formula; symmetry; case; method; remark; result
ZrPt3/AlGaN2(10-10) interface; -; -; ML-r2SCAN; -; interfacial energy 1.56 J m⁻²
trigonal intermetallic Mo2Hg; P-3m1; (01-11) slab; ML-RPBE; -; E_ads of NH2 (RPBE) -0.34 eV
Ca2GeO4; P4322; P on Ge's site, in the growth that favours it most; ML-r2SCAN with HSE06 band edges; further charges may be stable; formation energy ΔEf with the Fermi level at the center of the bandgap -0.13 eV
Pm-3m Pd3Sn(111) on P-3m1 ZrSe2(0001); -; -; ML-r2SCAN+rVV10 with HSE06 band edges; this method failed a lab check; Schottky barrier Φn 0.14 eV
Ni3Sn4 on InAs(110); -; -; ML-r2SCAN; -; interfacial energy 0.78 J m⁻²
interface of In0.1875Al0.8125As0.75Sb0.25 with Ge1−xSnx (x = 0.125), coherently strained to (110)-oriented GaSb; -; -; ML-HSE06 + SOC; this method failed a lab check; valence band offset of the first layer with respect to the second layer -0.74 eV
MnSn15H64; P1; (1-11) surface; ML-r2SCAN+rVV10; -; surface energy 0.08 J m⁻²
triiron silicide/silicon(110) interface, with interfacial Sn; -; -; ML-r2SCAN; -; interfacial energy 1.97 J m⁻²
Cmcm YGe3(010)/I-42m Cu2ZnSiTe4(001) interface; -; -; ML-r2SCAN+rVV10 with HSE06 band edges; this method failed a lab check; Schottky barrier Φn 0.31 eV
Pm-3m VRh3(110) on Pm-3m SrTiO3(110); -; -; ML-r2SCAN+rVV10 with HSE06 band edges; this method failed a lab check; Schottky barrier Φn 0.28 eV
P4/mmm titanium aluminide (110)/F-43m boron phosphide (111)B interface; -; -; ML-r2SCAN+rVV10 with HSE06 band edges; this method failed a lab check; Schottky barrier Φn 0.98 eV
rhombohedral silver manganese iodide (Ag3Mn2I8); R-3m; -; ML-r2SCAN+U+rVV10; -; plasma frequency 1.56 eV
trigonal Al3LiGeSb2; P3m1; -; ML-r2SCAN; -; enthalpy of formation -0.26 eV/atom
melt-quenched amorphous Si30.6Mg4.2O65.3; -; -; ML-r2SCAN; a learned potential made the glass; ΔE_form -2.91 eV/atom
tetragonal intermetallic LaCa5Rh6; P4/mmm; Va_Ca[0], in the calcium-rich limit; ML-r2SCAN; -; ΔEf 2.83 eV
I-42m copper cadmium tin sulfide (103)/P-4m2 Si3Ge(112) [diamond structure (110)] heterointerface; -; -; ML-r2SCAN+rVV10 with HSE06 band edges; -; valence band offset of the film with respect to the substrate -0.40 eV
tetragonal intermetallic In6NiRh; P4/mmm; (1 0 1) slab; ML-r2SCAN; -; surface energy 0.72 J m⁻²
interface of AlxGa1−xSb (x = 0.625) with In0.1875Ga0.8125As0.375Sb0.625, coherently strained to (001)-oriented InAs; -; -; ML-HSE06 + SOC; this method failed a lab check; valence band offset of the first layer with respect to the second layer -0.12 eV
Y2Te2Se; C2/c; -; ML-HSE06; -; estimated energy band gap 1.47 eV
melt-quenched amorphous Te29Sr6.4Mg4.4O43.4N16.9; -; -; ML-r2SCAN; a learned potential made the glass; ΔE_form -1.42 eV/atom
gadolinium hexaboride/silicon(001) interface, with interfacial Te; -; -; ML-r2SCAN; -; interfacial energy 1.21 J m⁻²
amorphous Zr75Mg17Ti8 oxide; -; -; ML-r2SCAN+rVV10; a learned potential made the glass; per-atom formation energy -3.55 eV/atom
Pt2Sn3/Ga2AsP(110) interface; -; -; ML-r2SCAN; -; interfacial energy 0.81 J m⁻²
triclinic InCu2SbSeS3; P1; (1 1 -2) slab; ML-r2SCAN+rVV10; -; surface energy 0.52 J m⁻²
interface of gallium arsenide with InxAl1−xAs (x = 0.1875), coherently strained to (001)-oriented ZnSe; -; -; ML-HSE06 + SOC; this method failed a lab check; conduction band offset of the second layer with respect to the first layer 0.14 eV
tetragonal intermetallic NbCo8; I4/mmm; -; ML-r2SCAN; -; plasma frequency 4.14 eV
ZnGa2SiAs4; I-42m; Cr on Zn's site, in the growth that favours it most; ML-r2SCAN with HSE06 band edges; further charges may be stable; formation energy ΔEf with the Fermi level at the center of the bandgap 1.06 eV
amorphous Ge47Sb13Te40; -; -; ML-r2SCAN+D3; a learned potential made the glass; ΔE_form 0.07 eV/atom
monoclinic rubidium technetium selenide (Rb2Tc3Se6); C2/c; temperature: 300; ML-r2SCAN+rVV10; -; Tr(κL)/3 of the isotopically pure material at 300 K (BTE, r2SCAN functional) 1.60 W/m·K
melt-quenched amorphous SbSe9; -; -; ML-r2SCAN+D3; a learned potential made the glass; ΔE_form 0.05 eV/atom
amorphous Si33Ta30Al27Ti10 oxide; -; -; ML-r2SCAN; a learned potential made the glass; estimated Eg including tail states 3.32 eV
Im-3m tantalum(110)/P-3m1 magnesium chloride (0001) interface; -; -; ML-r2SCAN+rVV10 with HSE06 band edges; this method failed a lab check; Schottky barrier Φn 2.02 eV